Estimated by a model fitted to DFT

We ran estimated HSE06 on Si on Zn's site next to interstitial vanadium (V, which isn't a vacancy) in wurtzite ZnO (P63mc) and found that its complex binding energy (energy released on pairing) for Si_Zn^2+ + vanadium_i^3+ → (Si_Zn-vanadium_i)^5+ is -2.26 eV.

We ran ML-HSE06 on Al substituting for Si immediately neighbouring a single Bi atom replacing Si in 4H-SiC and found that its binding energy for E_F pinned at the conduction band's bottom is -0.29 eV.

When a nearest-neighbor pair of interstitial H and Mg replacing a Hf atom in HfZrO4 (Pc) (an ordered alloy) is calculated with ML-predicted HSE06, the charge-conserving binding energy for Mg_Hf(-2) + H_i(+1) → Mg_Hf–H_i(-1) is 0.85 eV.

When a nearest-neighbor pair of K substituting for Si and Al at a Si site in β-Si3N4 is calculated with ML-estimated HSE06, the binding energy with pair and constituents neutral is 1.3 eV.